Surrogate-model predictions

formula & system & theory & remark & result \\
\hline
wurtzite AlN & nearest-neighbor pair of a Fe_i interstitial and Be replacing an Al atom & surrogate HSE06 & - & complex binding energy with E_F at the valence band's top 1.59 eV \\
monoclinic HfO2 & interstitial Mn atom as a nearest neighbour of one Ti atom in place of a host Hf atom & surrogate HSE06 & - & association energy for Ti_Hf(0) + Mn_i(+1) → Ti_Hf–Mn_i(+1) 0.63 eV \\
zinc-blende GaP & nearest-neighbour pair of the Si-on-Ga substitution and an extra Ni atom between lattice sites & ML-estimated HSE06 & - & charge-conserving binding energy for Si_Ga(+1) + Ni_i(0) → Si_Ga–Ni_i(+1) 0.09 eV \\
α-quartz SiO2 & Zn on the Si sublattice next to a single Al atom replacing Si & ML-HSE06 & shallow levels aren't counted & 0/-1 charge-state transition energy above the VBM 1.7 eV \\